Compound & Symmetry & Method & ρ$_{0λ}$ product [×10⁻¹⁶ Ω m²] \\
\hline
Ni$_{4}$W$_{2}$Ta$_{3}$ & I4/mmm & ML-r²SCAN & 14.6 \\